Estimated by a model fitted to DFT

formula & symmetry & case & functional & remark & result \\
\hline
m-hafnium(IV) oxide & - & La–Te defect pair (La$_{\mathrm{Hf}}$–Te$_{\mathrm{O}}$) & ML-HSE06 & - & binding energy for Fermi level at the host's own trapped hole's level (positive means attraction) 0.78 eV \\
4H-carborundum & - & Si–vacancy defect pair (Si$_{\mathrm{C}}$–V$_{\mathrm{C}}$) & ML-estimated HSE06 & - & binding energy for Fermi level at the conduction band minimum (positive means attraction) 1.37 eV \\
theta-aluminum(III) oxide & No. 12 & Lu–S defect pair (Lu$_{\mathrm{Al}}$–S$_{\mathrm{O}}$) & ML-estimated HSE06 & shallow levels aren't counted & (3+/2+) charge transition level below the CBM 6.12 eV \\